Estimated by a model fitted to DFT

Crystal  Symmetry  Case  Functional  Binding energy with pair and constituents neutral [eV]
α-quartz SiO2  P3221  single Lu atom replacing Si directly beside the Zr-on-Si substitution  estimated HSE06  0.37